Machine-learning estimates, not calculations

* In(110) deposited on NbAs(103): ML-r2SCAN+rVV10 work of separation per unit area 1.4 J/m²